Estimated by a model fitted to DFT

rhombohedral molybdenum diboride (01-12) on top of trigonal Ho2O2Se (01-11) / ML-estimated r²SCAN+rVV10 (remark: this method failed a lab check: work of separation) / work of separation 1.59 J/m²
rhombohedral bismuth (0001) on top of tetragonal niobium phosphide (101) / ML-estimated r²SCAN+rVV10 / work of separation 1.07 J/m²
La-terminated lanthanum oxyorthosilicate (010) (X1 oxyorthosilicate type)/CuPd (110) interface / ML-estimated r²SCAN+rVV10 (remark: this method failed a lab check: a work of adhesion's change between two substrates) / work of separation 1.19 J/m²
tetragonal platinum manganese (001) on top of cubic ThRh3 (110) / ML-estimated r²SCAN+rVV10 / work of separation 4.63 J/m²
hexagonal tantalum diboride (0001) on top of orthorhombic V2MoO8 (010) / ML-estimated r²SCAN+rVV10 (remark: this method failed a lab check: work of separation) / work of separation 4.1 J/m²
P6/mmm TaB2(10-12) on I41/amd YPO4(110) / ML-estimated r²SCAN+rVV10 (remark: this method failed a lab check: work of separation) / work of separation 1.1 J/m²
Al2SiO5 (001) (andalusite type)/cobalt (0001) interface / ML-estimated r²SCAN+rVV10 (remark: this method failed a lab check: a work of adhesion's change between two substrates) / work of separation 1 J/m²
cubic Sr3SnO (100) on top of cubic copper disulfide (100) / ML-estimated r²SCAN+rVV10 / work of separation 2.02 J/m²
boron nitride (110) (zinc blende structure)/calcium (001) interface / ML-estimated r²SCAN+rVV10 (remark: this method failed its lab check) / work of separation 1.42 J/m²
orthorhombic dimolybdenum carbide (010) on top of titanium dioxide (101) (P42/mnm) / ML-estimated r²SCAN+rVV10 (remark: this method failed a lab check: work of separation) / work of separation 2.97 J/m²
orthorhombic hafnium digermanide (021) on top of cubic xenon (111) / ML-estimated r²SCAN+rVV10 (remark: this method failed a lab check: work of separation) / work of separation 0.23 J/m²
cubic iridium (110) on top of cubic aluminum phosphide (100) / ML-estimated r²SCAN+rVV10 (remark: this method failed a lab check: work of separation) / work of separation 4.13 J/m²
tetragonal tin (110) on top of cubic scandium nitride (100) / ML-estimated r²SCAN+rVV10 (remark: this method failed a lab check: work of separation) / work of separation 0.69 J/m²
cubic Nb3Au (110) on top of tetragonal copper gallium sulfide (110) / ML-estimated r²SCAN+rVV10 (remark: this method failed a lab check: work of separation) / work of separation 2.86 J/m²
orthorhombic LaRh (010) on top of cubic magnesium stannide (110) / ML-estimated r²SCAN+rVV10 (remark: this method failed a lab check: work of separation) / work of separation 1.4 J/m²
YLF (101) (scheelite type)/rhodium (111) interface / ML-estimated r²SCAN+rVV10 (remark: this method failed a lab check: a work of adhesion's change between two substrates) / work of separation 0.61 J/m²
cubic NiMnSb (110) on top of cubic copper disulfide (100) / ML-estimated r²SCAN+rVV10 / work of separation 1.83 J/m²
rhombohedral scandium chloride (0001) on top of rhombohedral Ba2BiSbO6 (0001) / ML-estimated r²SCAN+rVV10 / work of separation 0.27 J/m²
tetragonal iron palladium (001) on top of tetragonal barium titanate (100) / ML-estimated r²SCAN+rVV10 (remark: this method failed a lab check: work of separation) / work of separation 2.65 J/m²
tetragonal iron platinum (100) on top of cubic barium selenide (100) / ML-estimated r²SCAN+rVV10 (remark: this method failed a lab check: work of separation) / work of separation 1.16 J/m²
I4/mmm ZrAl3(001) on P31c Ge3N4(10-10) / ML-estimated r²SCAN+rVV10 (remark: this method failed a lab check: work of separation) / work of separation 2.67 J/m²
tetragonal indium sulfide (001) on top of cubic cesium lead fluoride (100) / ML-estimated r²SCAN+rVV10 / work of separation 0.56 J/m²
rhombohedral AgScO2 (0001) on top of rhombohedral strontium cyanamide (01-12) / ML-estimated r²SCAN+rVV10 / work of separation 1.04 J/m²
PdCoO2 (01−12) (delafossite type)/cerium (001) interface / ML-estimated r²SCAN+rVV10 (remark: this method has passed no lab check, and failed one on pairs that react) / work of separation 3.73 J/m²